Compound  Space group  System  Theory  Energy cost of swapping two nearby atoms [eV]
AgCd2F5  Cmcm  Cd_Ag–Ag_Cd double antisite, charge: 0  ML-r2SCAN  0.35
LiBe5NOF12  P1  N_Li–Li_N double antisite, charge: 0  ML-r2SCAN  2.17
germanium(II) selenide  Pnma  Ge_Se–Se_Ge double antisite, charge: 0  ML-r2SCAN+rVV10  2.50
Cu3Zn2Ga  Cmmm  Zn_Cu–Cu_Zn double antisite, charge: 0  ML-r2SCAN  0.11
NOF3  Pa-3  O and N on each other's sites, charge: 0  ML-r2SCAN  2.41
Sr2Sc4Zn3CoCu2  I41/amd  Co_Sc–Sc_Co double antisite, charge: 0  ML-r2SCAN  1.40
Ca4Pd5P5  Cmcm  Pd_P–P_Pd double antisite, charge: 0  ML-r2SCAN  1.41
La3Bi2Ga3O12  Ia-3d  La_Ga–Ga_La double antisite, charge: 0  ML-r2SCAN  2.41
silicon(IV) selenide  P-3m1  Si_Se–Se_Si double antisite, charge: 0  ML-r2SCAN+rVV10  3.79
ordered Hf0.875Ti0.125O2  I-4m2  Hf_Ti–Ti_Hf double antisite, charge: 0  ML-r2SCAN  0.14
Al5 La6 Nd9 O30  P3̄  one aluminum and one neodymium atom with their lattice sites swapped, charge: 0  ML-r2SCAN  3.30
RbKCuP  P21/m  Cu and Rb on each other's sites, charge: 0  ML-r2SCAN  2.20
HfZrMnCo  F-43m  Hf_Zr–Zr_Hf double antisite, charge: 0  ML-r2SCAN  -0.07
LaRuSi  P4/nmm  Ru_Si–Si_Ru double antisite, charge: 0  ML-r2SCAN  3.65
SmLa7O12  I212121  Sm_La–La_Sm double antisite, charge: 0  ML-r2SCAN  -0.19
Hf3GeO8  I-42m  Hf_Ge–Ge_Hf double antisite, charge: 0  ML-r2SCAN  0.98